ML-r²SCAN gives AcLa2Re4Ni7P6 (#8) a predicted band gap of 0.00 eV.
ML-r2SCAN+rVV10 gives the rhombohedral KPrTe2 (10-14)/tetragonal TiAl3 (112) interface (remark: this method failed a lab check) a work of separation of 0.95 J/m².
ML-HSE gives HAsO3 (metaarsenic acid) (#15) a formation energy of -1.08 eV per atom.
ML-r²SCAN predicts that the (010) surface of CdGeAs2 (Pna21) (from the bulk band edges) has an ionization energy of 5.02 eV.
ML-r²SCAN gives RuAl3As4 (I-42m) a shear modulus of 26.7 GPa.
ML-r2SCANh gives Ba16HfSn7S32 (#12) a predicted band gap of 3.11 eV.
ML-r²SCAN predicts that FePt on top of amorphous ZrO2 (remark: a learned potential made the glass; this method failed a lab check) has an effective work function of 4.74 eV.
ML-r²SCAN gives V5O9 (#12) a bulk modulus of 196 GPa.
ML-HSE gives Ca3Sr2Ge2N6 (#15) a formation energy of -0.73 eV per atom.
ML-r2SCAN+rVV10 gives the Mg (10-10)/ML PdSe2 junction a unrelaxed work of separation of 2.61 J/m².
ML-DD-RSH-CAM predicts that a V_Bi center in RbSrBi (#62) (remark: further charges may be stable) has a transition level above valence band (+1/0) of 1.58 eV.
ML-HSE gives Ca6Sn2PbO12 (#13) an electronic permittivity of 3.65.